Neural-network predictions for materials that may not exist (not simulated directly)

[ML-r2SCAN+rVV10 with HSE06 band edges] monoclinic InCaAgSe3 (Cm), Ag antisite on the Ca site (AgCa), in the growth limit that most favours this defect (remark: further charges may be stable): formation energy ΔE_f with the Fermi level at the center of the bandgap = 0.09 eV